single-layer HfS<sub>2</sub> contacted by Rh(111); ML-r2SCAN+rVV10 with HSE06 band edges (remark: this method failed a lab check); n-SBH: 0.55 eV
C7H7MoO3 (P-1); ML-r2SCAN+rVV10; shear modulus G: 6.7 GPa
Li<sub>2</sub>PdO<sub>2</sub> (#71), F substituting for O (F<sub>O</sub>), at the allowed chemical potentials that minimize its formation energy; ML-r2SCAN with HSE06 band edges (remark: further charges may be stable); formation energy for E<sub>F</sub> in the middle of the band gap: 2.18 eV
CsSc2PTe2 (P-1); ML-r2SCAN+rVV10; bulk modulus: 35.9 GPa